- trigonal Ra4Hg4As (P-3m1): ML-r²SCAN modulus of rigidity 8.8 GPa
- Fe3O5 (C2/m): ML-r²SCAN modulus of rigidity 58 GPa
- monoclinic YAsO3 (P21/c): ML-r2SCAN+D4 modulus of rigidity 50 GPa
- cubic LiCaP (F-43m): ML-r²SCAN modulus of rigidity 29.7 GPa